A fitted model's guesses (not calculations):

When Pt3Sn2Si2 (P21/m, #11) is calculated with ML-r2SCAN, the DOS at E_F is 0.294 per eV per atom.
We ran ML-r²SCAN+rVV10 on Tl3CrS3 (P21/m, #11) and found that its shear sound velocity is 1.49 km s⁻¹.